1. Nb2Co2AlSb (space group I-42d, #122): ML-HSE06 electronic polarisability 20.0 Å³ per formula unit
2. rock salt NaH: ML-r²SCAN and r²SCAN+rVV10 electronic polarisability 2.68 Å³ per formula unit